Machine-learning estimates, not calculations

Crystal & Space group & Case & Theory & Charge-neutral pair binding energy [eV] \\
\hline
polar orthorhombic HfO2 & Pca21 & Y-on-Hf substitution immediately neighbouring the Cu_i defect & ML-predicted HSE06 & 4.89 \\